Surrogate-model predictions

1. β-Ga2O3, first-neighbour pair formed by the Co interstitial and Sr substituting for Ga: ML-estimated HSE06 association energy for Sr_Ga(-1) + Co_i(+1) → Sr_Ga–Co_i(0) 0.53 eV
2. diamond-cubic Ge (space group Fd-3m), complex of indium at a germanium site and a chromium interstitial: ML-predicted HSE06 neutral complex dissociation energy 1.24 eV
3. zinc-blende InP (space group F-43m), Y_In-V_In complex: estimated HSE06 equilibrium binding energy at the conduction band's bottom 0.13 eV
4. cuprite Cu2O, Mg on the Cu site paired with Si at an O site: ML-estimated HSE06 (remark: shallow levels aren't counted) energy of the 0/-1 transition above the valence band top 1.88 eV
5. alpha-Al2O3, vacancy on the Al sublattice with a single Sr atom replacing Al as its nearest neighbour: ML-HSE06 binding energy (positive if they attract) (Sr_Al(-1) + v_Al(-1) → Sr_Al–v_Al(-2)) 1.49 eV
6. Ta, I on the Ta site paired with a Ta vacancy, bcc: ML-predicted r2SCAN migration barrier 1.17 eV
7. Si2N2O (space group Cmc21), Y interstitial carrying total charge +3, orthorhombic: ML-estimated r2SCAN energy barrier for diffusion (excluding formation) 1.25 eV
8. rhombohedral LaAlO3, sodium replacing a lanthanum atom paired with substitutional titanium on the aluminum sublattice: estimated HSE06 (remark: shallow levels aren't counted) transition level above valence band (+1/0) 0.26 eV
9. 2H-MoS2 (space group P63/mmc), As_Mo-N_S complex: ML-predicted HSE06 energy lowering upon pairing, As_Mo(0) + N_S(0) → As_Mo–N_S(0) 0.69 eV
10. monoclinic ZrO2, Ba_Zr-Li_i complex: ML-HSE06 binding energy with the Fermi level at the conduction band's bottom 0.4 eV
11. zinc-blende GaP (space group F-43m), nearest-neighbor pair of a P vacancy and a C atom occupying a Ga site: ML-predicted HSE06 stabilization energy of the pair in C_Ga(+1) + v_P(0) → C_Ga–v_P(+1) 1.37 eV
12. bixbyite In2O3 (space group Ia-3), Na_In-S_O complex: estimated HSE06 association energy for Na_In(0) + S_O(+4) → Na_In–S_O(+4) 5.18 eV